Rough figures, taken from calculations and perturbed at random.

System: the junction between LaAlxSc1−xO3 (x = 0.75) and SrHfxGe1−xO3 (x = 0.25) (substrate: LaAl0.75Sc0.25O3(001)) (remark: this method failed a lab check: barrier for electrons); functional: approximate dielectric-dependent hybrid+SOC; CBM of SrHf0.25Ge0.75O3 relative to LaAl0.75Sc0.25O3: about -1.39 eV.
If approximate HSE06+SOC is used for the junction between InxGa1−xAs (x = 0.4375) and indium phosphide (substrate: InP(001)), the resulting CBM of InP relative to In0.4375Ga0.5625As is 0.4 eV.
The short answer is that the approximate HSE06+SOC CBM of Al0.4375Ga0.5625As relative to AlAs for the junction between aluminum arsenide and AlxGa1−xAs (x = 0.4375) (substrate: In0.1875Al0.8125As(001)) is about 0.29 eV.
Turning to the junction between Si1−xGex (x = 0.84375) and germanium (substrate: Ge(001)), the approximate HSE06+SOC CBM of Ge relative to Si0.15625Ge0.84375 amounts to 0.14 eV.
The approximate HSE06+SOC data give the CBM of In0.375Al0.625P relative to In0.125Ga0.875As0.5625P0.4375 for In0.125Ga0.875As0.5625P0.4375/In0.375Al0.625P on GaAs(001) as -0.1 eV.
Checked the approximate dielectric-dependent hybrid+SOC CBM of β-Ga2O3 relative to β-Al0.25Ga1.75O3 for the junction between β-(AlxGa1−x)2O3 (x = 0.125) and β-Ga2O3 (substrate: β-Ga2O3(−201)) and got -0.3 eV.
Property: CBM of GaAs relative to In0.4375Al0.5Ga0.0625P; system: the junction between In0.4375Al0.5Ga0.0625P and gallium arsenide (substrate: GaAs(001)); approximate HSE06+SOC value: about 0.1 eV.
We report the approximate HSE06+SOC CBM of Cd0.625Mg0.375S0.5Se0.5 relative to Zn0.375Cd0.375Mg0.25Se for Zn0.375Cd0.375Mg0.25Se/Cd0.625Mg0.375S0.5Se0.5 on InP(110) as -0.36 eV.
Note that the approximate HSE06+SOC CBM of In0.3125Al0.125Ga0.5625As relative to Al0.5625Ga0.4375As0.9375Sb0.0625 for the junction between Al0.5625Ga0.4375As0.9375Sb0.0625 and In0.3125Al0.125Ga0.5625As (substrate: GaAs(001)) is -0.34 eV.
Question: For Al0.75Ga0.25P/GaAs on GaAs(001), what is the CBM of GaAs relative to Al0.75Ga0.25P in approximate HSE06+SOC? Answer: 0.29 eV.
We consider the junction between Sr0.5Pb0.5Hf0.25Ti0.75O3 and calcium hafnate (substrate: CaHfO3(001)) (remark: this method failed a lab check: barrier for electrons), for which the approximate dielectric-dependent hybrid+SOC CBM of CaHfO3 relative to Sr0.5Pb0.5Hf0.25Ti0.75O3 is 2.80 eV.
For a system consisting of the junction between PbZrxSn1−xO3 (x = 0.25) and calcium stannate (substrate: NdScO3(001)) (remark: this method failed a lab check: barrier for electrons), the approximate dielectric-dependent hybrid+SOC CBM of CaSnO3 relative to PbZr0.25Sn0.75O3 is about 0.0 eV.
